Properties predicted by machine learning

[ML-r2SCAN with HSE06 band edges] MgS (R3m), N substitutional on S (remark: further charges may be stable): transition level above valence band (0/-1) = 1.4 eV